Values estimated by a neural network for possibly hypothetical materials (not calculations)

## In0.4375Al0.1875Ga0.375Sb/In0.625Al0.3125Ga0.0625As0.6875P0.3125 on GaSb(110)
ML-HSE06 with spin–orbit coupling results
remark: this method failed a lab check
barrier height for electrons going from In0.4375Al0.1875Ga0.375Sb to In0.625Al0.3125Ga0.0625As0.6875P0.3125: -0.71 eV

## junction between HgMgS (Hg content 6.25%) and GaAsP (P content 37.5%) on AlP0.5625Sb0.4375(001)
ML-HSE06 with spin–orbit coupling results
remark: this method failed a lab check
barrier height for electrons going from Hg0.0625Mg0.9375S to GaAs0.625P0.375: -0.19 eV

## junction between InGaAs (In content 87.5%) and GaAsSb (Sb content 87.5%) on InP(001)
ML-HSE06 with spin–orbit coupling results
remark: this method failed a lab check
barrier height for electrons going from In0.875Ga0.125As to GaAs0.125Sb0.875: 0.92 eV

## Al0.1875Ga0.8125As0.75P0.25/Al0.6875Ga0.3125As0.4375P0.5625 on GaAs(001)
ML-HSE06 with spin–orbit coupling results
remark: this method failed a lab check
barrier height for electrons going from Al0.1875Ga0.8125As0.75P0.25 to Al0.6875Ga0.3125As0.4375P0.5625: -0.25 eV

## junction between InAlAs (In content 75%) and Al0.625Ga0.375As0.375Sb0.625 on GaSb(001)
ML-HSE06 with spin–orbit coupling results
remark: this method failed a lab check
barrier height for electrons going from In0.75Al0.25As to Al0.625Ga0.375As0.375Sb0.625: 0.85 eV

## junction between In0.0625Ga0.9375As0.9375P0.0625 and AlAsSb (Sb content 12.5%) on GaAs(001)
ML-HSE06 with spin–orbit coupling results
remark: this method failed a lab check
barrier height for electrons going from In0.0625Ga0.9375As0.9375P0.0625 to AlAs0.875Sb0.125: 0.09 eV

## junction between AlGaN (Al content 25%) and InAlN (In content 6.25%) on GaN(0001)
ML-HSE06 with spin–orbit coupling results
remark: this method failed a lab check
barrier height for electrons going from Al0.25Ga0.75N to In0.0625Al0.9375N: 0.70 eV

## junction between GaAs and Zn0.875Cd0.125S0.1875Se0.8125 on GaAs(001)
ML-HSE06 with spin–orbit coupling results
remark: this method failed a lab check
barrier height for electrons going from GaAs to Zn0.875Cd0.125S0.1875Se0.8125: 0.00 eV